Output of a DFT surrogate for known or invented materials (not first-principles results):

Formula, Functional, Remark, E [GPa]
amorphous Zr5C4N (mass density 2.051 g cm⁻³), ML-r2SCAN+rVV10, a learned potential made the glass, 151
amorphous La45Ir45Si10 oxide, ML-r2SCAN+rVV10, a learned potential made the glass, 74
amorphous SrSeS (atomic ratio Sr:Se:S = 4:42:54), ML-r2SCAN+rVV10, a learned potential made the glass, 11.1
amorphous GeSbSe (atomic ratio Ge:Sb:Se = 14:41:45), ML-r2SCAN+rVV10, a learned potential made the glass, 23.8
"amorphous Ti–Pb–O (27.8 at.% Ti, 8.3 at.% Pb and 63.9 at.% O)", ML-r2SCAN+rVV10, a learned potential made the glass, 86
amorphous HfB (atomic ratio Hf:B = 59:41), ML-r²SCAN, a learned potential made the glass; the modulus is about 15% above a fully relaxed glass's, 170
amorphous B64Al30Zr6 oxide, ML-r2SCAN+rVV10, a learned potential made the glass, 61
"amorphous La–Zr–O–N (39 at.% La, 5.8 at.% Zr, 25.4 at.% O and 29.8 at.% N)", ML-r2SCAN+rVV10, a learned potential made the glass, 70
amorphous SiTeS (atomic ratio Si:Te:S = 38:46:16), ML-r2SCAN+rVV10, a learned potential made the glass, 18.5
amorphous ZrSiB (atomic ratio Zr:Si:B = 57:31:12), ML-r²SCAN, a learned potential made the glass; the modulus is about 15% above a fully relaxed glass's, 134
amorphous SnTeSe (atomic ratio Sn:Te:Se = 48:33:19), ML-r2SCAN+rVV10, a learned potential made the glass, 25.6
"amorphous Hf–Te–Y–O (21 at.% Hf, 9.8 at.% Te, 3 at.% Y and 66.2 at.% O)", ML-r2SCAN+rVV10, a learned potential made the glass, 99
"amorphous In–Si–Sr–O (25.7 at.% In, 10.4 at.% Si, 2.3 at.% Sr and 61.6 at.% O)", ML-r2SCAN+rVV10, a learned potential made the glass, 91
amorphous AsSbSe (atomic ratio As:Sb:Se = 25:13:62), ML-r2SCAN+rVV10, a learned potential made the glass, 16.0
"amorphous Hf–Al–Si–Lu–O–N (14.9 at.% Hf, 13.7 at.% Al, 7.5 at.% Si, 5.4 at.% Lu, 29.3 at.% O and 29.3 at.% N)", ML-r2SCAN+rVV10, a learned potential made the glass, 160
amorphous Si90Mo10 oxide, ML-r2SCAN+rVV10, a learned potential made the glass, 64